Predictions of a model fitted to DFT for possibly hypothetical materials (not simulated directly):

Y3Pd2Ag4 (space group Immm, #71); ML-r²SCAN; plasma frequency 4.03 eV
Nb3Zn3N (space group Fd-3m); ML-r²SCAN; plasma frequency 2.09 eV
Sc6SbAs2P3 (space group C2/m, #12); ML-r²SCAN; plasma frequency 2.49 eV
Mo2RhSb6 (space group P-31m, #162); ML-r²SCAN+rVV10; plasma frequency 2.10 eV
Zr4NbZn5Cu4Au5 (space group Cmmm, #65); ML-r²SCAN; plasma frequency 3.26 eV
Zr2CuGa2 (space group P4/mbm, #127); ML-r²SCAN; plasma frequency 2.77 eV
NbV4Sb4 (space group I4/m, #87); ML-r²SCAN; plasma frequency 1.92 eV
Nb3O2 (space group P4/mbm); ML-r²SCAN; plasma energy in r2SCAN 4.06 eV
AlS3 (space group I4/mmm); ML-r²SCAN; plasma frequency 4.20 eV
Ag3CS4 (space group Pmn2_1, #31); ML-r²SCAN; plasma frequency 1.99 eV
Pt3Sb (space group Pm-3m, #221); ML-r²SCAN; plasma frequency 4.04 eV
La3IrSn2 (space group Pnma, #62); ML-r²SCAN; plasma frequency 0.99 eV